crystal & theory & remark & gate electrode EWF [eV] \\
\hline
Zr on amorphous HfSiO4 with 4.5 O/nm² between them & ML-DFT-r2SCAN & a learned potential made the glass; this method failed a lab check & 3.94 \\
NiSb gate electrode on amorphous Al₂O₃ & ML-DFT-r2SCAN & a learned potential made the glass; this method failed a lab check & 4.77 \\
W₃Si gate electrode on amorphous HfO₂ & ML-DFT-r2SCAN & a learned potential made the glass; this method failed a lab check & 3.96 \\
crystalline Rh₃Ti gate electrode on amorphous ZrO₂ & ML-DFT-r2SCAN & a learned potential made the glass; this method failed a lab check & 4.39 \\
W₃Mo gate electrode on amorphous HfSiO₄ & ML-DFT-r2SCAN & a learned potential made the glass; this method failed a lab check & 4.19 \\
Pt₃Sc gate electrode on amorphous ZrO₂, with 2 interfacial O atoms per nm² & ML-DFT-r2SCAN & a learned potential made the glass; this method failed a lab check & 4.67 \\
NbV gate electrode on amorphous HfO₂, with 4.5 interfacial O atoms per nm² & ML-DFT-r2SCAN & a learned potential made the glass; this method failed a lab check & 3.92 \\
InRu gate electrode on amorphous Al₂O₃ & ML-DFT-r2SCAN & a learned potential made the glass; this method failed a lab check & 3.99 \\
crystalline Ru₃W gate electrode on amorphous Al₂O₃, with 2 interfacial O atoms per nm² & ML-DFT-r2SCAN & a learned potential made the glass; this method failed a lab check & 4.70 \\
GaTa gate electrode on amorphous HfO₂, with 2 interfacial O atoms per nm² & ML-DFT-r2SCAN & a learned potential made the glass; this method failed a lab check & 4.24 \\
Pd₃Ti gate electrode on amorphous HfSiO₄ & ML-DFT-r2SCAN & a learned potential made the glass; this method failed a lab check & 4.51 \\
largely disordered Ba3Zr on amorphous Al2O3 & ML-DFT-r2SCAN & a learned potential made the glass; this method failed a lab check & 3.15 \\